According to ML-r2SCAN, monoclinic Pd$_2$Mg$_3$Y$_2$ (C2/m) has a lowest plasmon frequency of 11.2 eV.

According to ML-r2SCAN, tetragonal In$_4$Ga$_2$MgY (I$\bar{4}$) has a universal elastic anisotropy (A$_U$) of 0.48.

According to ML-HSE06, SnH4Pb2F8 (Ama2) has a DOS effective mass m*$_{DOS}$ (holes) of 3.46 m0.

According to ML-r2SCAN, tetragonal In$_2$V$_2$La$_{15}$ (P4/mmm) has a volume magnetization μ$_{0M}$ of 0.003 T.